Q: What does ML-r2SCAN+rVV10 give for Mg₁₀ZnCd₃Te₄S₁₀ in #8?
A: The average lattice thermal conductivity κ_L at 300 K without isotope scattering (Boltzmann transport equation, r2SCAN) is 5.2 W m-1 K-1.

Task: estimate the ML-r2SCAN meta-GGA result for TaNbSi4 in C2/m.
Answer: shear modulus of elasticity 146 GPa

Task: estimate the ML-r2SCAN+rVV10 result for C₁₀H₁₃N₅O₄ in #4.
Answer: effective mass of holes 10.0 m_0

Task: estimate the ML-r2SCAN meta-GGA result for ordered Rb₀.₅Na₀.₅ScSnO₄ in #14.
Answer: bulk elastic modulus 77 GPa

Task: estimate the ML-r2SCAN+rVV10 with HSE06 band edges result for P-6m2 WC(11-20) deposited on P6₃/mmc BN(0001) (remark: this method failed a lab check).
Answer: Schottky barrier height for electrons 2.76 eV

Task: estimate the ML-r2SCAN meta-GGA result for the (110) face of FeIrCuGa in #216.
Answer: E_ads of CO (r2SCAN) -2.00 eV

Q: What does ML-r2SCAN meta-GGA give for CsBi₂Ti₂NbO₁₀ in #115?
A: The enthalpy of formation is -2.51 eV atom⁻¹.

Task: estimate the ML-r2SCAN meta-GGA result for the Al₂O₃/AlSi interface, with 4.5 O/nm² at the interface (remark: a learned potential made the glass).
Answer: unrelaxed work of adhesion 2.62 J m-2

Q: What does ML-r2SCAN meta-GGA give for a neutral O monovacancy (V_O) in Pb₂Lu₄TiO₁₂ in #2 (under oxygen-rich conditions)?
A: The ΔE_f is 1.90 eV.

Q: What does ML-r2SCAN+rVV10 with HSE06 band edges give for PdSe₂ monolayer supported on Cu(100) (remark: this method failed a lab check)?
A: The Schottky barrier height for electrons is 0.89 eV.

Task: estimate the ML-r2SCAN+rVV10 result for the (131) face of C₈H₈HgN₄S₂ in #43.
Answer: surface energy γ 0.21 J m-2

Task: estimate the ML-r2SCAN meta-GGA result for CsCo₂₄Ge₂₆ in #6.
Answer: shear modulus of elasticity 47.8 GPa

Q: What does ML-HSE06 hybrid DFT give for CsIF2 in R-3m?
A: The predicted bandgap energy is 4.03 eV.

Q: What does ML-HSE06 hybrid DFT give for KGeSb₂S in #2?
A: The predicted bandgap energy is 0.97 eV.

Q: What does ML-r2SCAN+rVV10 give for amorphous La₀.₅₄Si₀.₃₅Al₀.₁₁O₁.₆₇₅ (remark: a learned potential made the glass)?
A: The energy of formation is -3.49 eV atom⁻¹.

Task: estimate the ML-r2SCAN with HSE06 band edges result for Ge on Al's site in CaAlSiO4F in C2/c (in the growth that favours it most) (remark: further charges may be stable).
Answer: formation energy with the Fermi level at midgap 0.98 eV